Formula; Symmetry; Functional; Mean electron mass [m_e]
Al2V3SiO8; P6_3/mmc, no. 194; ML-r2SCAN+U; 0.86
CsNpNbTlZnF12; P-1, no. 2; ML-DFT (r2SCAN); 29
La2MgO4; Pbcm, no. 57; ML-DFT (r2SCAN); 0.88
LiGaSeS; Cc, no. 9; ML-DFT (r2SCAN); 0.32
CaK2(CO3)2; R-3, no. 148; ML-DFT (r2SCAN); 0.85
CoClGaO4; P4_122, no. 91; ML-r2SCAN+U; 6.7
InGaF4; C2/c, no. 15; ML-DFT (r2SCAN); 0.62
Rb3NpPu2S6; C2/m; ML-r2SCAN+rVV10; 11.9
Pb2SeS3; C2/m, no. 12; ML-r2SCAN+rVV10; 0.35
SrCoAs2O7; P2_1/c, no. 14; ML-r2SCAN+U; 0.48
Ca2TeS; Pmc2_1, no. 26; ML-r2SCAN+rVV10; 0.56
Gd3CuO6; Ia-3, no. 206; ML-r2SCAN+rVV10; 1.63
TlWO4; C2/c; ML-r2SCAN+U; 1.90
FrK4F5; C2/m, no. 12; ML-DFT (r2SCAN); 0.50
CaCo2F6·6H2O; P-1, no. 2; ML-r2SCAN+rVV10; 32
Sr8Sb5H; I-4, no. 82; ML-r2SCAN+rVV10; 1.41